crystal	space group	theory	result
orthorhombic BaCdCl4	Pbcn, #60	ML-r²SCAN and r²SCAN+rVV10	birefringence δ 0.027
cubic Ni3Ru3Pt2	Im-3m, #229	ML-r2SCAN meta-GGA	imaginary dielectric function ε_2 (interband only) at 5 eV 5.27
tetragonal HfCuAg	I4mm, #107	ML-r2SCAN meta-GGA	energy of the lowest plasmon mode 12.3 eV
MgHf2TiN4	Imma	ML-r2SCAN meta-GGA	plasmonic quality factor −ε_1/ε_2 at 633 nm 0.67